# ML estimates for possibly hypothetical materials (not first-principles results)

P4/mmm CuAu(001) on R-3m CaCN2(01-12)
functional: ML-r2SCAN+rVV10 with HSE06 band edges
remark: this method failed a lab check
n-type Schottky barrier: 2.05 eV

a-Se0.61Sn0.2Sb0.19
functional: ML-r2SCAN with HSE06's shift
remark: a learned potential made the glass; this method failed a lab check
predicted optical gap E_opt from Tauc extrapolation: 1.14 eV

a-Si0.76O0.17H0.07 (2.380 g/cm3)
functional: ML-r2SCAN+rVV10
remark: a learned potential made the glass
E_form: -0.44 eV/atom

La3Ni6Rh2Pt [R-3m, rhombohedral]
functional: ML-r2SCAN
formation energy per atom: -0.44 eV/atom

Na2SbAsSe4 [P-1, triclinic], (-121) slab, from the bulk band edges
functional: ML-r2SCAN
IP: 5.07 eV

P63/mmc Mg(0001) on P-3m1 CaMg2As2(0001)
functional: ML-r2SCAN+rVV10 with HSE06 band edges
remark: this method failed a lab check
n-type Schottky barrier: 0.96 eV

monolayer phosphorene on As(0001)
functional: ML-r2SCAN+rVV10 with HSE06 band edges
remark: this method failed a lab check
n-type Schottky barrier: 0.61 eV

Th26N27 [Fm-3m]
functional: ML-r2SCAN, from the Fermi surface
⟨ωp⟩: 4.08 eV

H3Ga [Pmmn], (001) surface
functional: ML-r2SCAN
Ead of H using r²SCAN: 0.88 eV

amorphous Si55Sb38B7 oxide
functional: ML-r2SCAN+rVV10
remark: a learned potential made the glass
density ρ: 3.55 g/cm3

amorphous Ho2Mg2O5 on Si
functional: ML-r2SCAN with hybrid band edges
remark: a learned potential made the glass; this method failed a lab check; 4f levels left out
CBO (Ho2Mg2O5 relative to Si): 1.55 eV

Ni3Pt4 [R3, rhombohedral], (0001) slab
functional: ML-r2SCAN
surface energy: 1.69 J m⁻²